Surrogate-model predictions

ML-estimated HSE06 run on 4H-carborundum, Nb_C–Ge_Si center (remark: shallow levels aren't counted) finished: trap level Et − Ev (0/+1) = 2.5 eV
ML-predicted HSE06 run on β-trisilicon tetranitride, Crᵢ–Nb_Si center finished: Eb (positive = bound) for EF at the CBM = 1.07 eV